Surrogate-model predictions

tungstenite (WS2) [P63/mmc], single Cr interstitial immediately neighbouring one Be atom in place of a host W atom by ML-HSE06 -> binding energy (positive if they attract) (between neutral defects) 3.87 eV
alpha-quartz SiO2, bromine atom occupying an oxygen site paired with a hafnium atom occupying a silicon site by ML-HSE06 -> binding energy (attraction positive) for Br_O(-1) + Hf_Si(0) → Br_O–Hf_Si(-1) 0.82 eV
2H-MoS2, N on S's site next to interstitial C by ML-predicted HSE06 -> pair binding energy for a Fermi level at the conduction band's bottom 1.42 eV
diamond cubic Si [Fd-3m], first-neighbour pair formed by Mg substituting for Si and the Ag_Si substitutional defect by ML-estimated HSE06 -> binding energy (positive if they attract) (Ag_Si(0) + Mg_Si(0) → Ag_Si–Mg_Si(0)) 2.11 eV